A fitted model's guesses for possibly hypothetical materials (not first-principles results).

When Cs2Mg3Te4 (Pm) is calculated with ML-r2SCAN meta-GGA, the electronic dielectric constant is 4.46.
When Y₂CaTe₄ (Pnma, no. 62) is calculated with ML-r2SCAN meta-GGA, the r2SCAN-calculated ε_inf is 7.63.
We ran ML-r2SCAN meta-GGA on ScCs₃As₂Se₆ (P2₁3, no. 198) and found that its r2SCAN-calculated ε_inf is 5.01.
We ran ML-HSE06, on the structure from r²SCAN+rVV10 on Ca4Sb3 (Pbam) and found that its electronic contribution to the relative permittivity at the HSE06 level is 9.4.
When Al₂Se₅ (C2/m, no. 12) is calculated with ML-r2SCAN meta-GGA, the r2SCAN-calculated ε_inf is 7.81.
When Bi₄SrO₈ (P-1, no. 2) is calculated with ML-r2SCAN meta-GGA, the r2SCAN-calculated ε_inf is 5.51.
We ran ML-r2SCAN meta-GGA on Ga₂Ca₃P₄ (C2/c, no. 15) and found that its electronic dielectric constant is 8.6.
When TaScO₄ (C2/m, no. 12) is calculated with ML-r²SCAN0, the electronic dielectric constant is 3.58.
We ran ML-r2SCAN meta-GGA on RbMoO3(IO3) (Pna21) and found that its electronic dielectric constant is 3.90.
We ran ML-r2SCAN meta-GGA on MgSe₂ (Pa-3, no. 205) and found that its r2SCAN-calculated ε_inf is 6.40.
We ran ML-HSE06 hybrid DFT on KTi3NbO9 (Pmn21) and found that its electronic dielectric constant is 4.57.
When NaOCN (P2₁/m, no. 11) is calculated with ML-HSE06 hybrid DFT, the electronic dielectric constant is 2.23.
When Ni₁₁Ge₂O₁₆ (P-1, no. 2) is calculated with ML-r²SCAN+U and HSE06, the electronic dielectric constant is 5.27.
When Cr₂MnSrO₈ (P-3m1, no. 164) is calculated with ML-r²SCAN+U and HSE06, the electronic dielectric constant is 3.76.
We ran ML-r2SCAN meta-GGA on GeB₅O₇F₃ (Cmc2₁, no. 36) and found that its electronic dielectric constant is 2.48.
We ran ML-HSE06 hybrid DFT on Hg₃Te₂Cl₂ (I2₁3, no. 199) and found that its electronic dielectric constant is 6.22.
When NbCoF₆ (C2/c, no. 15) is calculated with ML-r²SCAN+U and HSE06, the electronic dielectric constant is 2.34.
When EuLiP₄O₁₂ (I4/mmm, no. 139) is calculated with ML-HSE06 hybrid DFT, the electronic dielectric constant is 2.56.
We ran ML-r²SCANh on SnPbO₃ (Amm2, no. 38) and found that its electronic dielectric constant is 4.92.
We ran ML-r2SCAN meta-GGA on wurtzite-stannite ZnAg₂SiS₄ and found that its electronic dielectric constant is 5.78.
When Mo₂Mn₃O₇ (Cc, no. 9) is calculated with ML-HSE06 hybrid DFT, the electronic dielectric constant is 5.78.
When Sr2InGaS5 (Cmc21) is calculated with ML-r²SCAN and r²SCAN+rVV10, the electronic dielectric constant is 5.51.
When KH₄F₅ (I4₁/a, no. 88) is calculated with ML-HSE06 hybrid DFT, the electronic dielectric constant is 1.86.
We ran ML-r²SCAN and r²SCAN+rVV10 on Zn₃SeO₂ (Immm, no. 71) and found that its electronic dielectric constant is 6.70.
We ran ML-r2SCAN meta-GGA on ScAs3S6 (P21/c) and found that its electronic dielectric constant is 8.5.
When Be₂BO₄H (C2, no. 5) is calculated with ML-r2SCAN meta-GGA, the r2SCAN-calculated ε_inf is 2.63.
When Sr2AlAsO5 (Ima2) is calculated with ML-r²SCAN+U and HSE06, the electronic dielectric constant is 3.24.
When Zr₃Sr₄O₁₀ (I4/mmm, no. 139) is calculated with ML-HSE06 hybrid DFT, the electronic dielectric constant is 3.82.
We ran ML-r²SCAN and r²SCAN+rVV10 on Sn₂MgBeP₄ (P-1, no. 2) and found that its electronic dielectric constant is 9.3.
We ran ML-r2SCAN meta-GGA on CaNaP₃O₉ (P-1, no. 2) and found that its r2SCAN-calculated ε_inf is 2.45.
When Zn₂HgTe₂Se (Cmc2₁, no. 36) is calculated with ML-r²SCAN and r²SCAN+rVV10, the electronic dielectric constant is 8.6.
We ran ML-r2SCAN meta-GGA on CsHfVO5 (Pna21) and found that its r2SCAN-calculated ε_inf is 3.61.